Estimates for ideal, clean interfaces

ML-predicted r2SCAN+rVV10 gives cubic SrPd2 (110) on a CsCl-type PrCd (110) substrate an interface separation energy of 2.5 J/m2.

ML-predicted r2SCAN+rVV10 gives tetragonal AgIn5Se8 (001) on a cubic strontium sulfide (100) substrate an interface separation energy of 0.5 J/m2.

ML-predicted r2SCAN+rVV10 gives Bi(0001) on TiO2(110) (rutile structure) (remark: this method failed a lab check: a work of adhesion's change between two substrates) a work of interfacial separation per unit area of 0.5 J/m2.

ML-predicted r2SCAN+rVV10 predicts that R-3m Y2C(0001) on Fd-3m YIr2(110) has an interface separation energy of 3.3 J/m2.